Values estimated by a neural network for materials that may not exist

Calculations on Y6AlAs2Te3 (space group C2/m) with ML-r2SCAN+rVV10 yield an elastic stiffness constant C<sub>11</sub> of 130 GPa.
Calculations on Sc3Hf4TiN8 (space group R-3m) with ML-r²SCAN yield an elastic stiffness constant C<sub>11</sub> of 499 GPa.
With ML-r²SCAN, we obtain for ScTaNb<sub>4</sub> (space group F-43m, No. 216) an elastic stiffness constant C<sub>11</sub> of 185 GPa.
Calculations on Na<sub>3</sub>WF<sub>7</sub> (space group Cm, No. 8) with ML-r2SCAN+U yield an elastic stiffness constant C<sub>11</sub> of 64 GPa.
With ML-r²SCAN, we obtain for Ru<sub>3</sub>Al<sub>3</sub>N (space group Fd-3m, No. 227) an elastic stiffness constant C<sub>11</sub> of 398 GPa.
With ML-r2SCAN+rVV10, we obtain for Pd<sub>2</sub>SbAu<sub>2</sub> (space group P6<sub>3</sub>/mmc, No. 194) an elastic stiffness constant C<sub>11</sub> of 188 GPa.
Calculations on LiKHAsO<sub>3</sub> (space group C2, No. 5) with ML-r2SCAN+rVV10 and r2SCAN yield an elastic stiffness constant C<sub>11</sub> of 62 GPa.
With ML-r²SCAN, we obtain for Ca3Au2Ge (space group Cmmm) an elastic stiffness constant C<sub>11</sub> of 89 GPa.
With ML-r²SCAN, we obtain for tetragonal AcYO2S (space group P4mm) an elastic stiffness constant C<sub>11</sub> of 154 GPa.
Calculations on Sc<sub>4</sub>MgAgZn<sub>2</sub> (space group R-3m, No. 166) with ML-r²SCAN yield an elastic stiffness constant C<sub>11</sub> of 140 GPa.
Calculations on P<sub>2</sub>S<sub>5</sub> (space group Fdd2, No. 43) with ML-r2SCAN+rVV10 and r2SCAN yield an elastic stiffness constant C<sub>11</sub> of 25 GPa.
Calculations on ZrTa<sub>2</sub>Se<sub>2</sub>S<sub>4</sub> (space group R3m, No. 160) with ML-r2SCAN+rVV10 yield an elastic stiffness constant C<sub>11</sub> of 167 GPa.
With ML-r²SCAN, we obtain for Ac4MgIn3 (space group Pmm2) an elastic stiffness constant C<sub>11</sub> of 58 GPa.
Calculations on Cu<sub>4</sub>Ni<sub>4</sub>Bi<sub>3</sub>SbPd<sub>4</sub> (space group F-43m, No. 216) with ML-r²SCAN yield an elastic stiffness constant C<sub>11</sub> of 149 GPa.
With ML-r²SCAN, we obtain for ScHfNi<sub>2</sub> (space group Amm2, No. 38) an elastic stiffness constant C<sub>11</sub> of 172 GPa.
Calculations on Ti<sub>3</sub>Pd<sub>2</sub>Al (space group Cmmm, No. 65) with ML-r²SCAN yield an elastic stiffness constant C<sub>11</sub> of 196 GPa.